Q: What does ML-r²SCAN give for a film of MoN on ZnO (0001̄)?
A: The interface energy is -2.47 J/m2.

Task: estimate the ML-r²SCAN result for a film of Yb on GaN (0001̄).
Answer: interface energy -0.03 J/m2

Task: estimate the ML-r²SCAN result for IrSi on 6H-SiC(000-1).
Answer: interface energy 1.60 J/m2

Task: estimate the ML-r²SCAN result for a film of HfAl₃ on CdTe (001).
Answer: interface energy 0.93 J/m2

Task: estimate the ML-r²SCAN result for a film of VNi₃ on CdSe (0001).
Answer: interface energy 1.05 J/m2

Task: estimate the ML-r²SCAN result for a film of MgIn on 3C-SiC (110).
Answer: interface energy 1.92 J/m2

Q: What does ML-r²SCAN give for a film of TaPt₃ on InAs (001)?
A: The interface energy is 1.02 J/m2.

Task: estimate the ML-r²SCAN result for a film of Mg on H-terminated diamond (111).
Answer: interface energy -0.27 J/m2

Task: estimate the ML-r²SCAN result for a film of ScB₂ on Si (111).
Answer: interface energy 1.23 J/m2

Q: What does ML-r²SCAN give for a film of VB on AlP (110)?
A: The interface energy is 2.17 J/m2.

Q: What does ML-r²SCAN give for Mo2N on AlGaN2(000-1)?
A: The interface energy is 1.11 J/m2.

Task: estimate the ML-r²SCAN result for a film of NbIr on GaSb (110).
Answer: interface energy 0.83 J/m2

Task: estimate the ML-r²SCAN result for a film of WSi₂ on GaP (001).
Answer: interface energy 1.91 J/m2

Q: What does ML-r²SCAN give for a film of CuGa₂ on GaN (0001̄)?
A: The interface energy is 1.00 J/m2.

Task: estimate the ML-r²SCAN result for a film of ScAs on α-Ga₂O₃ (112̄0).
Answer: interface energy -3.00 J/m2

Task: estimate the ML-r²SCAN result for a film of MgAu on Ge (001).
Answer: interface energy 0.81 J/m2

Q: What does ML-r²SCAN give for a film of LaRu₂ on O-terminated diamond (001)?
A: The interface energy is -4.72 J/m2.

Task: estimate the ML-r²SCAN result for MoIr3 on In2AsP(110).
Answer: interface energy 1.16 J/m2

Q: What does ML-r²SCAN give for a film of CoAl on AlN (101̄0)?
A: The interface energy is 2.44 J/m2.

Task: estimate the ML-r²SCAN result for a film of TiP on CdZnTe₂ (001).
Answer: interface energy 1.04 J/m2

Q: What does ML-r²SCAN give for a film of Pd₂Si on GaAs (001)?
A: The interface energy is 1.05 J/m2.

Task: estimate the ML-r²SCAN result for a film of ErSb on GaAs (110).
Answer: interface energy 0.32 J/m2

Q: What does ML-r²SCAN give for PdBi2 on CdZnTe2(110)?
A: The interface energy is 0.54 J/m2.

Task: estimate the ML-r²SCAN result for a film of PdIn on ZnTe (001).
Answer: interface energy 0.77 J/m2

Task: estimate the ML-r²SCAN result for a film of Fe on diamond (110).
Answer: interface energy 5.07 J/m2

Q: What does ML-r²SCAN give for a film of LaRh₂ on BAs (110)?
A: The interface energy is 0.24 J/m2.

Task: estimate the ML-r²SCAN result for a film of Ni₂Si on F-terminated diamond (111).
Answer: interface energy -3.62 J/m2

Task: estimate the ML-r²SCAN result for a film of Pb on F-terminated diamond (001).
Answer: interface energy -3.47 J/m2

Task: estimate the ML-r²SCAN result for a film of TiCu₂Al on In₂AsP (001).
Answer: interface energy 0.62 J/m2

Task: estimate the ML-r²SCAN result for a film of NiAs on CdSe (0001̄).
Answer: interface energy 0.84 J/m2

Q: What does ML-r²SCAN give for a film of HfGe₂ on H-terminated diamond (111)?
A: The interface energy is 0.24 J/m2.

Task: estimate the ML-r²SCAN result for Fe3Si on Si(111), with segregated S.
Answer: interface energy 1.49 J/m2